Estimated by a model fitted to DFT

Crystal & Space group & System & Method & Remark & Result \\
\hline
beta-gallium sesquioxide & C2/m & As$_\text{Ga}$–N$_\text{i}$ & ML-estimated HSE & shallow levels aren't counted & (3+/1+) charge transition level above the VBM 1.51 eV \\
molybdenite (moly disulfide) & P6$_{3}$/mmc & Ge$_\text{Mo}$–Ta$_\text{Mo}$ & surrogate HSE & - & pair binding energy (energy cost of separating the pair) for Ge$_\text{Mo}^{1-}$ + Ta$_\text{Mo}^{1-}$ ⇌ (Ge$_\text{Mo}$–Ta$_\text{Mo}$)$^{2-}$ -0.42 eV \\
indium monophosphide (InP) & - & Cu$_\text{In}$–Ni$_\text{i}$ & ML-estimated HSE & shallow levels aren't counted & (0/1-) charge transition level below the CBM 0.35 eV \\
gallium mononitride (GaN) & - & O$_\text{N}$–C$_\text{i}$ & ML-HSE & shallow levels aren't counted & (0/1-) charge transition level above the VBM 3.12 eV \\
α-quartz germanium(IV) oxide & P3$_{1}$21 & nitrogen interstitial migration, triply negative & ML-predicted r²SCAN & - & migration barrier 1.57 eV \\
zinc-blende ZnS & F-43m & Na on Zn's site next to Si on Zn's site & ML-HSE & - & pair binding energy (energy cost of separating the pair) for Na$_\text{Zn}^{1-}$ + Si$_\text{Zn}^{2+}$ ⇌ (Na$_\text{Zn}$–Si$_\text{Zn}$)$^{1+}$ 1.04 eV \\
diamond (carbon) & - & silicon on a lattice site adjacent to vanadium on a lattice site & estimated HSE & - & pair binding energy (energy cost of separating the pair) for Fermi energy at the conduction band edge -1.26 eV \\
bixbyite diindium trioxide & Ia$\bar{3}$ & Ca$_\text{In}$–O$_\text{i}$ & estimated HSE & shallow levels aren't counted & (2+/1+) charge transition level above the VBM 0.18 eV \\